Compound	Space group	Case	Method	Ionization potential [eV]
CsCa5Cl11	C2/m	(11-1) surface, from the bulk band edges	ML-r²SCAN+rVV10	7.64
cesium tungsten fluoride (CsWF7)	Pa-3	(100)-oriented surface, from the bulk band edges	ML-r2SCAN meta-GGA	9.56
Cu2HgGeTe4	I-42m	(001)-oriented surface, from the bulk band edges	ML-HSE06 hybrid DFT	4.85
MgMo(BO3)2	R-3	(11-20) surface, from the bulk band edges	ML-HSE06 hybrid DFT	6.82
SrHfAlBMo2O12	C2/c	(100)-oriented surface, from the bulk band edges	ML-r2SCAN meta-GGA	8.03
Ba3Sc2O6	I4/mmm	(001) surface, from the bulk band edges	ML-r2SCAN meta-GGA	4.11
cadmium gold sulfide (Cd2Au2S3)	F222	(131)-oriented surface, from the bulk band edges	ML-r²SCAN+rVV10	5.89
magnesium tantalum oxide (Mg4Ta2O9)	P-3c1	(0001)-oriented surface, from the bulk band edges	ML-r2SCAN meta-GGA	5.69
bismuth gallium oxide (Bi2Ga4O9)	Pbam	(021)-oriented surface, from the bulk band edges	ML-HSE06 hybrid DFT	7.06
ScSbSe3	Pnma	(102)-oriented surface, from the bulk band edges	ML-HSE06 hybrid DFT	5.56
magnesium vanadium oxide (MgV13O18)	R32	(10-11)-oriented surface, from the bulk band edges	ML-HSE06 hybrid DFT	4.00
lanthanum scandium oxide (LaSc3O6)	Ia-3	(111)-oriented surface, from the bulk band edges	ML-r2SCAN meta-GGA	5.77